ReGa2Ge in P42/mnm | ML-r²SCAN+rVV10 | density 9.3 g cm⁻³
Sr3Ti2O7 in Cmc21 | ML-HSE06 | density 4.97 g cm⁻³
YNb3O6 in Cmce | ML-r²SCANh | density 6.21 g cm⁻³
SrLaPd4 in F-43m, cubic | ML-r²SCAN | density 9.03 g cm⁻³